## C18H16Bi3 (P31m)
ML-r2SCAN+rVV10 results
mean electron mass: 0.90 electron masses

## SrV2O6(100) with a ZrSi2(010) overlayer
ML-r2SCAN+rVV10 with HSE06 band edges results
remark: this method failed a lab check
electron barrier: 0.52 eV

## C5H5AuClOP (Fdd2), temp. 300 K
ML-DFT (r2SCAN) results
isotopically pure lattice thermal conductivity: 0.86 W/(m K)

## neodymium sesquioxide (10-14) surface (R-3), from the bulk band edges
ML-DFT (r2SCAN) results
remark: 4f levels left out
ionization potential: 5.03 eV

## Au(001)/Ga-terminated 211 MAX-type Ti2GaC(0001) interface
ML-r2SCAN+rVV10 results
remark: this method failed a lab check
work of separation: 2.76 J/m²

## AlCa2Pt4Sn3 (001) surface (P-4m2)
an ML model of the study of adsorption in HSE06 (starting from r2SCAN's structures) results
adsorption energy of Cl by HSE06: -2.00 eV

## a-Ge–Si–O (31 at.% Ge, 2.3 at.% Si and 66.7 at.% O)
ML-DFT (r2SCAN) results
remark: a learned potential made the glass
static dielectric constant: 5.45

## AlGaSe6Zn3 (R3), Pm incorporated on the Zn sublattice
ML-r2SCAN with HSE06 band edges results
remark: further charges may be stable; 4f levels left out
transition level above valence band (+1/0): 2.40 eV